Surrogate-model predictions

Task: estimate the ML-predicted DFT-HSE06 result for a pair made of an interstitial vanadium atom and a substitutional phosphorus impurity in elemental silicon-I.
Answer: pair binding energy for (P(Si)–vanadium(i))[+] formed from P(Si)[+] + vanadium(i)[0] (isolated defects minus complex) 0.19 eV

Q: What does ML-estimated HSE06 give for S substituting for C next to S on the C sublattice in 4H-SiC?
A: The energy released by the reaction S_C(+1) + S_C(+1) → S_C–S_C(+2) is 0.28 eV.

Q: What does ML-HSE06 give for La on the Hf site paired with a missing Hf atom in monoclinic HfO2 (P21/c)?
A: The fixed-charge binding energy for La_Hf(-1) + v_Hf(0) → La_Hf–v_Hf(-1) is 0.97 eV.

Q: What does ML-HSE06 give for interstitial N paired with Hf substituting for Ga at nearest-neighbour distance in wurtzite GaN (P63mc)?
A: The binding energy (positive if they attract) (Fermi level at the valence band's top) is -0.84 eV.

Q: What does surrogate HSE06 give for silicon in place of one oxygen atom next to a nitrogen interstitial in θ-Al2O3?
A: The defect-pair binding energy for Si_O(+4) + N_i(+1) → Si_O–N_i(+5) is 0.9 eV.

Task: estimate the ML-estimated HSE06 result for the Nb_Si-Cu_i pair in α-quartz SiO2 (P3221).
Answer: pair binding energy at total charge +3 -1.35 eV